ML estimates for real and hypothetical materials

We ran ML-r2SCAN on the (101̄4) facet of PbGe in P3̄c1 and found that its surface energy is 0.4 J/m2.

When crystalline HfWC2 on amorphous HfSiO4 with 2 O/nm² between them is calculated with ML-r2SCAN (remark: a learned potential made the glass), the unrelaxed work of separation is 2.4 J/m².

When the (010) facet of ZrLi₅N₃ in Imm2 is calculated with ML-r2SCAN, the ionization potential is 3.4 eV.

When the (01-12) surface of Hf3O in R32 is calculated with ML-r2SCAN, the work function is 3.4 eV.

We ran ML-r2SCAN on the interchange of one Cr atom and one P atom in chromium diphosphide in Cmc2₁ (charge: 0) and found that its energy to exchange two nearby atoms is 3.9 eV.

We ran ML-r²SCAN+rVV10 with HSE06 band edges on C2/c CaAl4O7(11-1) on P63mc CdS(11-20) and found that its valence offset (film less substrate) is -1.2 eV.

We ran ML-HSE06 on Al₂Gd₄O₉ in P3̄c1 and found that its predicted band gap is 5.7 eV.

When a neutral Sc vacancy in ScZr12 in I4/mmm (Sc-rich) is calculated with ML-r2SCAN, the formation energy is 2.5 eV.

We ran ML-r2SCAN on the (303̄1) facet of Ga₂Pd₃Sr in P6/mmm and found that its work function is 3.7 eV.

We ran ML-r2SCAN on NaGa7FeS16 in Pca21 and found that its shear modulus is 15 GPa.

We ran ML-r²SCAN+rVV10 on a-Si-B-O-N (cation ratio Si:B = 87:13, N/(N+O) = 0.5) (remark: a learned potential made the glass) and found that its density is 2.6 g/cm³.

We ran ML-r²SCAN+rVV10 with HSE06 band edges on the Ti₃Al(0001)/ZnSnSb₂(100) contact (remark: this method failed a lab check) and found that its electron barrier is 0.4 eV.

We ran ML-HSE06 on N vacancy in C6H10N6O4 in P-1 (remark: further charges may be stable) and found that its transition level above valence band (0/-1) is 3.3 eV.

When V₂NbC₂ in R3̄m is calculated with ML-r²SCAN, quasi-harmonic to first order, the mean linear thermal expansion at 300 K by r2SCAN is 5 10⁻⁶/K.

We ran ML-r2SCAN on the (210) facet of Gd₂N in P4̄3m and found that its work function is 2.8 eV.

We ran ML-r²SCAN+rVV10 on the (110) facet of TiMgAg₂S₄ in Pmn2₁ and found that its surface energy is 0.4 J/m2.

We ran ML-DD-RSH-CAM on silicon on the aluminum site in BAlSb₂ in R3m (remark: further charges may be stable) and found that its transition level above valence band (+1/0) is 1.0 eV.

We ran ML-r²SCAN+rVV10 on a-La–Te (28 at.% La and 72 at.% Te) (remark: a learned potential made the glass) and found that its formation energy is -0.9 eV/atom.

We ran ML-HSE06 on ZrWO4 in Cmmm and found that its predicted band gap is 0.8 eV.

We ran ML-r²SCAN+U on a learned potential's paths on diffusion of interstitial gallium in GaMnBiO₅ in Pbam (ion charge: 3, path: the easiest) and found that its migration barrier is 0.9 eV.

We ran ML-r2SCAN on amorphous SiO2/HfO2 with an oxide layer of 75% Zr and 25% Ce (remark: a learned potential made the glass; this method failed a lab check; the HfO2 is largely crystalline) and found that its threshold shift is -0.29 V.

When C₉H₁₂N₂O₂S in P1 is calculated with ML-r2SCAN, the shear modulus is 5 GPa.

We ran ML-r²SCAN+rVV10 with HSE06 band edges on 1L WSe₂ on a 1T-TaSe₂ electrode (remark: this method failed a lab check) and found that its electron barrier is 1.4 eV.

When Ca2SnO(PO4)2 in C2/c is calculated with ML-r2SCAN, the hole mass is 5 m_e.

We ran ML-r²SCAN+U on Nb₄MnO₁₂ in P1̄ and found that its shear modulus is 60 GPa.

We ran ML-r2SCAN on Cs4K3Sn3F22 in C2 and found that its mean lattice thermal conductivity with one isotope of each element at 300 K by the Boltzmann equation in r2SCAN is 0.5 W/(m K).

When OsCs₂O₅ in Fmm2 is calculated with ML-r2SCAN (remark: without LO-TO splitting), the highest zone-center phonon is 926 cm-1.

When AgMg₁₆La₂ in R3m is calculated with ML-r2SCAN, the formation energy is -0.1 eV/atom.

When the (100) facet of AlCuTh₂ in Amm2 is calculated with ML-RPBE, the adsorption energy of N by RPBE is -2.1 eV.

We ran ML-r2SCAN on the (110) facet of B₂MoO₆ in Aea2 and found that its ionization potential is 8.3 eV.

We ran ML-r2SCAN on amorphous Al50Ba21Bi16Zr13 oxynitride with 66% N (remark: a learned potential made the glass) and found that its static dielectric constant is 16.

We ran ML-r2SCAN on the (010) surface of SrNi2Si in Pmmn and found that its surface energy is 1.4 J/m2.